Learned estimates of DFT results for possibly hypothetical materials (not simulated directly).

Calculations on rhombohedral Ba<sub>4</sub>PdO<sub>6</sub> (space group #167) with ML-r2SCAN meta-GGA yield an E<sub>coh</sub> of 5.01 eV per atom.
Calculations on rhombohedral In<sub>33</sub>As<sub>28</sub>Se<sub>7</sub> (space group #146) with ML-r2SCAN+rVV10 yield an E<sub>coh</sub> of 3.20 eV per atom.